# Properties predicted by machine learning for real and hypothetical materials (not calculations)

Task: estimate the ML-HSE06+D3 result for hexagonal Bi2Te2S in P63mc, hexagonal (remark: without LO-TO splitting).
Answer: maximum zone-center phonon frequency (no LO-TO splitting) 230 cm⁻¹

Q: What does ML-r2SCAN give for rhombohedral ordered Mg0.25Zn0.75S in R-3m, rhombohedral (remark: without LO-TO splitting)?
A: The maximum zone-center phonon frequency (no LO-TO splitting) is 356 cm⁻¹.

Task: estimate the ML-r2SCAN result for orthorhombic Ni5HfB2 in Immm, orthorhombic (remark: without LO-TO splitting).
Answer: maximum zone-center phonon frequency (no LO-TO splitting) 634 cm⁻¹

Task: estimate the ML-r²SCAN+U result for monoclinic Ni2Rb3TeO7 in P21, monoclinic (remark: without LO-TO splitting).
Answer: maximum zone-center phonon frequency (no LO-TO splitting) 726 cm⁻¹

Q: What does ML-r²SCAN+rVV10 give for monoclinic VAlCa2O5 in P2/m, monoclinic (remark: without LO-TO splitting)?
A: The maximum zone-center phonon frequency (no LO-TO splitting) is 828 cm⁻¹.

Q: What does ML-r2SCAN give for rhombohedral Sn4Zn2Ca6Sr in R3m, rhombohedral (remark: without LO-TO splitting)?
A: The maximum zone-center phonon frequency (no LO-TO splitting) is 215 cm⁻¹.

Q: What does ML-r²SCAN+U give for Li5WO5 in C2/m (remark: without LO-TO splitting)?
A: The maximum zone-center phonon frequency (no LO-TO splitting) is 786 cm⁻¹.

Task: estimate the ML-r2SCAN result for SrMgSi2O6 in C2/c (remark: without LO-TO splitting).
Answer: maximum zone-center phonon frequency (no LO-TO splitting) 1049 cm⁻¹

Task: estimate the ML-r2SCAN result for rhombohedral ZnCO3 in R-3c, rhombohedral (remark: without LO-TO splitting).
Answer: maximum zone-center phonon frequency (no LO-TO splitting) 1432 cm⁻¹

Task: estimate the ML-r²SCAN+rVV10 result for cubic TlCl in Fm-3m, cubic (remark: without LO-TO splitting).
Answer: maximum zone-center phonon frequency (no LO-TO splitting) 113 cm⁻¹

Task: estimate the ML-r2SCAN result for tetragonal ordered Nb5Sn0.5Ge3.5 in P4/nmm, tetragonal (remark: without LO-TO splitting).
Answer: maximum zone-center phonon frequency (no LO-TO splitting) 313 cm⁻¹

Task: estimate the ML-r2SCAN result for trigonal TaLiF6 in P-31c, trigonal (remark: without LO-TO splitting).
Answer: maximum zone-center phonon frequency (no LO-TO splitting) 714 cm⁻¹